A fitted model's guesses for materials that may not exist (not calculations)

## chromium [Im$\bar{3}$m, no. 229], V in dilute solid solution
ML-DFT (r2SCAN) results
heat of solution from its element: 0.2 eV

## cesium tin fluoride [Pnma, no. 62], at T = 300 K
ML-DFT (r2SCAN) results
isotopically pure lattice thermal conductivity: 0.7 W/(m K)

## amorphous Zr64Ti20Si16 oxide
ML-DFT (r2SCAN) results
remark: a learned potential made the glass
static dielectric constant: 20

## Zr$_2$Rh/AlAs(110) interface
ML-r²SCAN with HSE06 band edges results
remark: this method failed a lab check
electron barrier: 0.6 eV